Rough figures, taken from calculations and perturbed at random

{"compound": "monoclinic HfO2", "space_group": "P21/c", "system": "Y on Hf's site next to interstitial F", "method": "approximate HSE", "remark": "the host may rearrange around Y_Hf–F_i(-1); Y_Hf–F_i can rearrange into a lower defect; the host may rearrange around F_i(0); F_i can rearrange into a lower defect", "E_b for (Y_Hf–F_i)⁻ formed from Y_Hf⁻ + F_i⁰ (energy cost of separating the pair) [eV]": 0.46}